Surrogate-model predictions

Calculations on bcc Nb(110) grown on fcc Al(111) with surrogate r²SCAN+rVV10 yield a separation work of 3.67 J/m2.
Calculations on rock-salt NaI(100) grown on tetragonal BiOF(001) with surrogate r²SCAN+rVV10 yield a separation work of 0.36 J/m2.
With surrogate r²SCAN+rVV10, we obtain for R-3m TlBiTe2(0001) on Fm-3m CdO(100) a separation work of 0.38 J/m2.
Calculations on cubic FeNi$_{3}$(100) grown on C40 NbGe$_{2}$(10-10) with surrogate r²SCAN+rVV10 yield a separation work of 3.91 J/m2.
With surrogate r²SCAN+rVV10, we obtain for hexagonal Ta$_{2}$AlC(0001) grown on tetragonal V$_{5}$Si$_{3}$(101) a separation work of 4.93 J/m2.
Calculations on hexagonal NbB$_{2}$(10-11) grown on cubic ScSb(100) with surrogate r²SCAN+rVV10 yield a separation work of 1.85 J/m2.
With surrogate r²SCAN+rVV10, we obtain for orthorhombic perovskite NaMgF$_{3}$(101) grown on layered antiperovskite Na$_{4}$OI$_{2}$(001) a separation work of 0.26 J/m2.
With surrogate r²SCAN+rVV10, we obtain for Fm-3m CdO(100) on R-3m MgAl2Se4(0001) a separation work of 0.39 J/m2.